1. Ga0.625Al0.375As/AlSb0.25As0.75 heterojunction, strained to GaAs (110): ML-HSE06 + SOC (remark: this method failed a lab check) electron barrier from the first layer into the second -0.37 eV